These calculated values have been blurred a little, so none is exact.

For an O–vacancy defect pair (OF–VF) in fluorite CaF2, the approximate HSE06 acceptor ionization energy (0/1−) is 8.23 eV.
Going by approximate HSE06+SOC, the electron barrier from the first layer into the second layer for Al0.375Ga0.625N/In0.125Al0.875N on GaN(10−10) should be about 0.0 eV.
Based on approximate HSE06, the migration barrier height along [0 0 1] for interstitial Pt diffusion in α-quartz SiO2 (P3221, charge state +2) is estimated at 0.85 eV.
The predicted pair binding energy (Al_La^{0} + Hf_La^{1+} → (Al_La–Hf_La)^{1+}, positive if bound) for Al on La's site next to Hf on La's site in hexagonal La2O3 (P-3m1), using approximate HSE06, is 0.7 eV.
Checked the approximate HSE06 energy of segregation to the interface from within Si0.75Ge0.25 for As substituting for Ge or Si at the Si0.75Ge0.25/Si(001) heterointerface (1.69×10¹⁴ cm⁻²) (remark: the alloy is an ordered stand-in) and got about 0.01 eV.
[approximate HSE06] The pair binding energy (N_S^{0} + W_Mo^{0} → (N_S–W_Mo)^{0}, positive if bound) for a N–W defect pair (NS–WMo) in 2H-MoS2 (P63/mmc) is -0.4 eV.
We report the approximate r2SCAN lowest calculated energy vs. the NN pair (charge +2, separation 4.33 Å) for Si on Ge's site next to a vacancy of O in rutile GeO2 (P42/mnm) as 0.53 eV.
Property: migration barrier height along [0 0 1]; system: vanadium migration by the interstitial mechanism in Si3N4 (P63/m, β-phase, charge +2, unpaired electrons: 3); approximate r2SCAN value: about 0.98 eV.
